Estimated by a model fitted to DFT

Task: estimate the ML-estimated r²SCAN+rVV10 result for the Zr (10-10)/PtTe (0001) interface.
Answer: work of separation 2.34 J/m²

Task: estimate the ML-estimated r²SCAN+rVV10 result for the ScNi2 (110)/Co2Si (100) interface.
Answer: work of separation 4.95 J/m²

Q: What does ML-estimated r²SCAN+rVV10 give for the TbZn (110)/RbSmO2 (10-14) interface (remark: this method failed a lab check: work of separation)?
A: The work of separation is 1.14 J/m².

Q: What does ML-estimated r²SCAN+rVV10 give for the Cs (100)/Rb2CaH4 (001) interface (remark: this method failed a lab check: work of separation)?
A: The work of separation is 0.16 J/m².